Estimates for ideal, clean interfaces

We ran ML-estimated r²SCAN+rVV10 on the Sc2Si2O7(110) (thortveitite structure)/Zr(0001) interface (remark: this method failed a lab check: a work of adhesion's change between two substrates) and found that its interfacial work of separation is 1.62 J/m2.
When CuPd(110) on PbWO4(001) (scheelite structure) is calculated with ML-estimated r²SCAN+rVV10 (remark: this method failed a lab check: a work of adhesion's change between two substrates), the interfacial work of separation is 0.9 J/m2.
We ran ML-estimated r²SCAN+rVV10 on hexagonal Cr2AlC(0001) on top of L21 Co2FeAl(110) and found that its interfacial work of separation is 5.26 J/m2.
We ran ML-estimated r²SCAN+rVV10 on δ-Ni2Si(101) on top of anti-PbCl2-type Cs2S(001) (remark: this method failed a lab check: work of separation) and found that its interfacial work of separation is 0.93 J/m2.
We ran ML-estimated r²SCAN+rVV10 on the Li3PO4(010) (lithiophosphate structure)/V(110) interface (remark: this method failed a lab check: a work of adhesion's change between two substrates) and found that its interfacial work of separation is 0.97 J/m2.
When hexagonal V2AlC(0001) on top of orthorhombic Si2N2O(110) is calculated with ML-estimated r²SCAN+rVV10 (remark: this method failed a lab check: work of separation), the interfacial work of separation is 2.93 J/m2.
We ran ML-estimated r²SCAN+rVV10 on Pmmn Ag3Sn(001) on Fm-3m PtSn2(111) and found that its interfacial work of separation is 1.18 J/m2.
We ran ML-estimated r²SCAN+rVV10 on fcc Rh(110) on top of hexagonal K3Bi(0001) (remark: this method failed a lab check: work of separation) and found that its interfacial work of separation is 1.52 J/m2.
When tetragonal Zr3Te(110) on top of CsCl-type YbPd(110) is calculated with ML-estimated r²SCAN+rVV10, the interfacial work of separation is 2.79 J/m2.
We ran ML-estimated r²SCAN+rVV10 on Pm-3m MgPd(100) on Cmcm CaPtO3(010) (remark: this method failed a lab check: work of separation) and found that its interfacial work of separation is 4.31 J/m2.
We ran ML-estimated r²SCAN+rVV10 on rhombohedral Pt2Te3(0001) on top of trigonal La2O3(0001) (remark: this method failed a lab check: work of separation) and found that its interfacial work of separation is 0.47 J/m2.
When perovskite CaSnO3(010) on top of tetragonal KN3(112) is calculated with ML-estimated r²SCAN+rVV10, the interfacial work of separation is 0.87 J/m2.
We ran ML-estimated r²SCAN+rVV10 on hexagonal YGa2(10-11) on top of tetragonal TaO2(100) and found that its interfacial work of separation is 1.25 J/m2.
We ran ML-estimated r²SCAN+rVV10 on rock-salt HgPo(100) on top of orthorhombic InOF(011) (remark: this method failed a lab check: work of separation) and found that its interfacial work of separation is 0.46 J/m2.
When I4/mcm Zr2Si(001) on P6/mmm TiB2(10-12) is calculated with ML-estimated r²SCAN+rVV10, the interfacial work of separation is 4.4 J/m2.
We ran ML-estimated r²SCAN+rVV10 on fcc Au(110) on top of tetragonal TaO2(110) and found that its interfacial work of separation is 1.5 J/m2.
We ran ML-estimated r²SCAN+rVV10 on the ZrN(001) (rock salt structure)/Zn(0001) interface (remark: this method has passed no lab check, and failed one on pairs that react) and found that its interfacial work of separation is 1.7 J/m2.
When Fm-3m Cs2SnCl6(100) on F-43m GaN(100) is calculated with ML-estimated r²SCAN+rVV10, the interfacial work of separation is 0.41 J/m2.
When orthorhombic BiTi8O7(010) on top of rhombohedral RbDyS2(10-14) is calculated with ML-estimated r²SCAN+rVV10 (remark: this method failed a lab check: work of separation), the interfacial work of separation is 1.09 J/m2.
We ran ML-estimated r²SCAN+rVV10 on P63/mmc NiSb(10-10) on P4/mmm Ca3BN3(110) (remark: this method failed a lab check: work of separation) and found that its interfacial work of separation is 1.17 J/m2.
When I-42m Cu2CdSnS4(001) on F-43m CdSe(100) is calculated with ML-estimated r²SCAN+rVV10, the interfacial work of separation is 0.39 J/m2.
We ran ML-estimated r²SCAN+rVV10 on orthorhombic Ti3B4(001) on top of hexagonal Mo2GaC(10-10) and found that its interfacial work of separation is 4 J/m2.
When orthorhombic Hf3AlN(001) on top of hexagonal HfB2(0001) is calculated with ML-estimated r²SCAN+rVV10, the interfacial work of separation is 6.7 J/m2.
When fcc Pb(110) on top of orthorhombic SrSnO3(001) is calculated with ML-estimated r²SCAN+rVV10 (remark: this method failed a lab check: work of separation), the interfacial work of separation is 0.8 J/m2.